Predictions of a model fitted to DFT for materials that may not exist (not first-principles results)

compound, method, remark, work of separation W_sep [J/m^2]
Re(0001)/LaPO4(001) stack, ML-r2SCAN+rVV10, this method failed a lab check, 1.00
Rh(001)/B-terminated ReB2(0001) stack, ML-r2SCAN+rVV10, this method failed a lab check, 4.37
CuPd(110)/SrO(001) stack, ML-r2SCAN+rVV10, this method failed a lab check, 1.11
Al3Sc(111) on MgTiO3(0001) (ilmenite structure), ML-r2SCAN+rVV10, this method failed a lab check, 1.04
Na(110) on KBr(110) (rock salt structure), ML-r2SCAN+rVV10, this method failed a lab check, 0.23
In(101)/Ti-terminated TiB2(0001) stack, ML-r2SCAN+rVV10, this method failed a lab check, 3.25
Ba(110)/NaF(001) stack, ML-r2SCAN+rVV10, this method failed a lab check, 0.24
Pt(001) on WO2(100) (tugarinovite structure), ML-r2SCAN+rVV10, this method failed a lab check, 2.22
CuPd(110)/Ta2C(01−11) stack, ML-r2SCAN+rVV10, this method failed a lab check, 3.81
In(101)/IrO2(101) stack, ML-r2SCAN+rVV10, this method failed a lab check, 2.13
TiAl(101)/Sc2Si2O7(111) stack, ML-r2SCAN+rVV10, this method failed a lab check, 1.42
In(101)/Ta3N5(011) stack, ML-r2SCAN+rVV10, this method failed a lab check, 0.82
Al3Sc(111)/KBr(110) stack, ML-r2SCAN+rVV10, this method failed a lab check, 0.38
NiAl(110)/Si2N2O(110) stack, ML-r2SCAN+rVV10, this method failed a lab check, 1.73
Zr(0001)/BiOCl(001) stack, ML-r2SCAN+rVV10, this method failed a lab check, 1.75
TiAl(101) on CaMoO4(112) (scheelite structure), ML-r2SCAN+rVV10, this method failed a lab check, 1.71
Ca(001)/Ta3N5(110) stack, ML-r2SCAN+rVV10, this method failed a lab check, 1.77
Zn(0001)/MgAl2O4(001) stack, ML-r2SCAN+rVV10, this method failed a lab check, 0.49
In(101)/Y-terminated YB2(11−21) stack, ML-r2SCAN+rVV10, this method failed a lab check, 1.77
Rh(001)/PtSi(210) stack, ML-r2SCAN+rVV10, this method failed a lab check, 4.10
Al(111)/tetragonal zirconia-type ZrO2(101) stack, ML-r2SCAN+rVV10, this method failed a lab check, 1.11
Cu(111)/SrF2(111) stack, ML-r2SCAN+rVV10, this method failed a lab check, 0.45
Os(0001)/SrO-terminated SrTiO3(001) stack, ML-r2SCAN+rVV10, this method failed a lab check, 0.82
Co(0001)/NiSi(011) stack, ML-r2SCAN+rVV10, this method failed a lab check, 3.58